CuMn₂Sb (space group #44) by ML-r²SCAN → cohesive energy with spin-orbit coupling 3.29 eV/atom
RaSnV₂O₈ (space group #147) by ML-r²SCAN → cohesive energy with spin-orbit coupling 5.63 eV/atom
LaCsI₄ (space group #161) by ML-r2SCAN+rVV10 → cohesive energy with spin-orbit coupling 3.34 eV/atom
La2IrCu3 (space group R-3m) by ML-r²SCAN → cohesive energy with spin-orbit coupling 4.64 eV/atom